# Learned estimates of DFT results (not simulated directly)

ML-r2SCAN with hybrid band edges run on amorphous Pr₀.₆Al₀.₄O₁.₅/SiGe₃ gate stack (remark: a learned potential made the glass; this method failed a lab check; 4f levels left out) finished: conduction-edge offset (Pr₀.₆Al₀.₄O₁.₅ relative to SiGe₃) = 2.58 eV
ML-r2SCAN meta-GGA run on HoNb₃O₆ in P6₃22, at 300 K finished: monoisotopic lattice thermal conductivity = 25.4 W m⁻¹ K⁻¹
ML-r2SCAN+rVV10 run on P6₃/mmc CaIn₂P₂(0001)/P6₃/m Sr₃GaN₃(0001) interface (remark: this method failed a lab check) finished: interface separation energy = 1.29 J/m2
ML-r2SCAN meta-GGA run on Co2SnGe in P-6m2 finished: plasma frequency = 4.82 eV